B4IrPd2Pt3 (I4mm)
functional: ML-r²SCAN
plasma frequency: 4.74 eV